# Approximate values from a learned model for materials that may not exist

crystal	symmetry	method	electron effective mass [m_e]
Na2Mg3PuO6	C2/m	ML-DFT-r2SCAN	16.3
rhombohedral Co₃IrSb₄S₄	R3	ML-r2SCAN, without spin-orbit coupling, over all directions	2.9
Nb9WO25	C2	ML-DFT-HSE06	0.97
monoclinic manganese pyrovanadate	P2₁/c	ML-r2SCAN+U	8.6
Na2PbTeO6	I222	ML-DFT-r2SCAN	0.43
monoclinic KCu₃Se₂(AlSe₄)₂	C2/m	ML-DFT-r2SCAN	0.71
tetragonal ordered Hg₀.₅Zn₀.₅S	P-4m2	ML-r2SCAN, without spin-orbit coupling, over all directions	0.124
triclinic BiVO(AsO₄)	P-1	ML-r2SCAN+U	1.75
orthorhombic CsSnB₃O₇	Pna2₁	ML-DFT-r2SCAN	0.66
triclinic Ca₂ZnMo₃N₆O₃	P1	ML-DFT-r2SCAN	1.32
orthorhombic AgCrF₄	Pmna	ML-r2SCAN+U	1.74
monoclinic PaSnBr₆	C2/m	ML-r2SCAN+rVV10	4.8
triclinic (O₂)PbF₅	P-1	ML-r2SCAN+rVV10	12.6
monoclinic C₁₀H₁₀N₆O	C2/c	ML-r2SCAN+rVV10	5.6
CaAs2O6	P-31m	ML-DFT-r2SCAN	0.48
monoclinic Sr₃BiAlSe₆	P2₁/c	ML-DFT-r2SCAN	0.89
hexagonal sodium zinc antimonide	P-6m2	ML-HSE06 with spin-orbit coupling where it matters, over all directions	0.200
cubic SrAl₄Se₇	I-43m	ML-r2SCAN+rVV10	0.33
tetragonal Sr₄SbPO	I4mm	ML-DFT-r2SCAN	0.31
trigonal BaMoAsO₆	P312	ML-r2SCAN+U	6.6
TlNpVO6	P21/m	ML-DFT-r2SCAN	8.5
rhombohedral ordered CaTe₀.₂S₀.₈	R-3m	ML-r2SCAN+rVV10	0.44
tetragonal CaY₂Co₂Si₃O₁₂	I4₁/acd	ML-DFT-r2SCAN	13.1
LiGd4AuO8	Cmmm	ML-DFT-r2SCAN	1.20
La2MnYO6	P21/c	ML-r2SCAN+U	4.0
orthorhombic Ca₃BiP	Pnma	ML-r2SCAN+rVV10	0.29
orthorhombic K₄MgP₁₄	C222	ML-DFT-r2SCAN	1.53
orthorhombic Sr₅Tl₂P₆	Pbam	ML-r2SCAN+rVV10	0.37
trigonal BaRhBi₂O₈	P-3	ML-DFT-r2SCAN	5.1
triclinic Se₁₆H₁₃NO₃	P-1	ML-r2SCAN+rVV10	1.97
monoclinic CsKNbF₆	P2/c	ML-DFT-r2SCAN	34
triclinic Sr₂Si₂S₃O₃	P-1	ML-r2SCAN, without spin-orbit coupling, over all directions	0.60